Estimates, from a fitted model

Columns: ML-estimated lattice constant a [angstroms]; ML-estimated θ_D [K]; ML-estimated polycrystalline Young's modulus [GPa]; ML-estimated highest phonon frequency [wavenumbers]
KH6C6 [Fm-3, no. 202], 11.64 277 12.9 3045
InTi7 [Fm-3m, no. 225], 7.13 371 130 278
Cr2SO2 [P-3m1, no. 164], 3.605 543 214 568
Be2Yb2GeO7 [P-42_1m, no. 113], 7.79 532 223 933
Gd4Si2Se3O7 [I4_1/amd, no. 141], 9.05 333 131 814
Sb0.8Ru0.2 [P6_3/mmc, no. 194], 7.74 286 135 233
Al5CuSi4 [Pm-3m], 4.562 473 111 379
Rb1.44Mn4.15Ti3.85O16 [I4/m], 9.69 506 164 817
LaF2 [Fm-3m], 5.650 312 88 323
Ag0.87Na2.13YCl6 [R-3, no. 148], 9.53 198 23.4 282
PdEuAs [I4_1md, no. 109], 4.573 217 86 180
FeZn4Sm2 [P4/nmm, no. 129], 7.73 273 95 221
Mo2As0.2S0.8C [P6_3/mmc, no. 194], 4.963 454 266 669
YMn11Ti [I4/mmm], 8.51 411 171 343
AuSnBa [P-62m, no. 189], 6.40 178 58 138
In0.9Ga0.1N [F-43m, no. 216], 5.356 395 154 617
CuNi8DyGe4 [I4/mcm, no. 140], 8.19 357 171 329
RbAsSe3 [P3_121, no. 152], 8.63 145 19.3 298
Co2.97Fe1.01Cl0.874F0.076O0.07 [Pm-3m, no. 221], 4.999 337 120 388
Cu2BeGeSe4 [I-4, no. 82], 5.434 300 87 495
BIr3Pd [Pm-3m, no. 221], 4.383 313 298 495